1. GaH26C20N5O11 (P2): ML-hybrid DFT (HSE06) electronic contribution to the dielectric constant 2.61
2. LaTiSi2O7 (C2): ML-r2SCAN+U and PBEsol+U electronic contribution to the dielectric constant 3.64
3. ZnAg2SiS4 (P2/c): ML-DFT (r2SCAN) electronic contribution to the dielectric constant 5.71
4. YMg3N3 (P63/mmc): ML-DFT (r2SCAN) electronic contribution to the dielectric constant 5.58